Estimated by a model fitted to DFT

Task: estimate the ML-HSE06 result for the Hf_Ga-P_N complex in wurtzite GaN.
Answer: energy gain upon Hf_Ga(+1) + P_N(0) → Hf_Ga–P_N(+1) -0.22 eV

Q: What does ML-HSE06 give for a copper atom at an interstitial site next to a Hf_i interstitial in m-HfO2?
A: The pair binding energy at total charge +2 is 0.61 eV.

Task: estimate the estimated HSE06 result for Au on C's site next to Ga on C's site in 4H-SiC.
Answer: neutral binding energy 1.1 eV

Task: estimate the ML-estimated HSE06 result for a complex of Li at an interstitial site and Cl on the Si sublattice at nearest-neighbour separation in silicon.
Answer: binding energy at E_F = the valence band's top -0.6 eV